However they are worded, all statements below give machine-learned estimates of the named method's results, not calculations or measurements. Some random noise has been added.

Modelling Ga_Si–Na_Si in zinc-blende Si0.5Ge0.5 (alloy in an ordered configuration) with estimated HSE06 hybrid DFT, one finds that the association energy for neutral defects (positive = bound) is 0.8 eV.
For the binding energy (neutral pair from neutral constituents, positive = bound) of a Pt-on-Ge substitution adjacent to a H interstitial in zinc blende SiGe (F-43m, ordered alloy structure), estimated HSE06 hybrid DFT yields about 2.2 eV.
In estimated r2SCAN meta-GGA, the segregation energy (final minus initial energy as the dopant leaves the semiconductor interior for the best interface site) associated with P at a site normally held by Si at the Mo₃Ge/Si(110) interface (remark: an idealized interface) is -1.1 eV.
In the case of Mg substituting for Ge at the amorphous AlLaO₃/Ge(001) interface (remark: an idealized interface; a learned potential made the glass), the segregation energy per dopant atom from estimated r2SCAN meta-GGA is about -2.4 eV.
The estimated r2SCAN+rVV10 data give the film-substrate work of separation (including relaxation, with the impurity remaining on the surface where it is more stable) for Rh(111) deposited over B impurities at 7.5e14 cm⁻² on CaCO₃(101̄4) (remark: this method failed a lab check: a work of adhesion's change between two substrates) as 0.8 J/m^2.
Here the pairing energy for neutral pair from neutral constituents (energy cost of separating the pair) for B on Al's site next to interstitial F in theta-Al2O3 (C2/m) is given by estimated HSE06 hybrid DFT as 0.99 eV.
If estimated r2SCAN+rVV10 is used for an overlayer of Pt(001) on SrMoO₄(112) with 1/2 ML of B at the buried interface (remark: this method failed a lab check: a work of adhesion's change between two substrates), the resulting interfacial work of separation is 0.8 J/m^2.
For a system consisting of the complex formed when the Ru interstitial joins the Zn2V complex in Si (remark: all defects neutral), the estimated HSE06 hybrid DFT stepwise interstitial binding energy is about 2.5 eV.
For an extra Zr atom between lattice sites held at the dopant-decorated vacancy S4V in diamond-cubic Ge (Fd-3m), the estimated HSE06 hybrid DFT interstitial trapping energy (energy before capture minus energy after, neutral charge states throughout) is about 3.1 eV.
As for Ru(0001) bonded to Al₂SiO₅(001) with 1/3 ML of N in between (remark: not checked against measurements), the relaxed work of separation (impurity left on the energetically preferred surface) with estimated r2SCAN meta-GGA comes out at 0.68 J/m^2.
Evaluating the binding energy (positive if they attract) (between neutral defects) for the Sr-Au pair (Sr<sub>Ge</sub>–Au<sub>i</sub>) in zincblende GeSi (ordered mixed crystal) with estimated HSE06 hybrid DFT gives about 2.68 eV.
Q: What is the estimated HSE06 hybrid DFT binding energy (energy released on pairing) for neutral pair from neutral constituents for Cu on Si's site next to interstitial Cu in diamond cubic Si (Fd-3m)? A: 2.1 eV.
For a system consisting of TiB(210) covered first with 7.7 atoms/nm² of C and then with NiAl(110) (remark: not checked against measurements), the estimated r2SCAN meta-GGA work of separation (relaxed separated slabs minus the joined interface, per unit area, with the impurity on its preferred side) is about 1.9 J/m^2.
The estimated r2SCAN+rVV10 data give the work of adhesion (energy per area to part the interface into relaxed surfaces, leaving the impurity where the energy is lower) for the Bi(0001)/NiSi₂(110) stack with 1.43 ML of Ti between the layers (remark: this method has passed no lab check, and failed one on pairs that react) as about 1.9 J/m^2.
When Mg at a site normally held by W adjacent to a vacant S site in single-layer WS₂ (remark: all defects neutral) is treated with estimated HSE06 hybrid DFT, the pairwise binding energy is 1.3 eV.
This section concerns an overlayer of Ir(111) on KCl(001) with an amount of Cl equivalent to 0.80 ML at the buried interface (remark: this method failed a lab check: a work of adhesion's change between two substrates), whose relaxed separation work in estimated r2SCAN+rVV10 is 0.5 J/m^2.
Based on estimated HSE06 hybrid DFT, the pairing energy (neutral pair from neutral constituents, positive means attraction) for C on As's site next to Ti on B's site in cubic BAs (F-43m) is estimated at 3.3 eV.
The estimated r2SCAN meta-GGA value of the relaxed interfacial work of separation for Al₃Sc(111) on NbB(010) with 4.8 atoms of O per square nanometre between them (remark: not checked against measurements) is about 2.9 J/m^2.
